Crystal, Theory, Remark, E_form [eV/atom]
54Li2O-46In2O3 glass (mol%), ML-r2SCAN+rVV10, a learned potential made the glass, -1.9